Surrogate-model predictions

{"compound": "alpha-quartz SiO2", "space_group": "P3221", "system": "Ge on Si's site next to P on Si's site", "method": "estimated HSE06", "E_bind for Fermi level at the conduction band minimum (> 0 is attractive) [eV]": 0.53}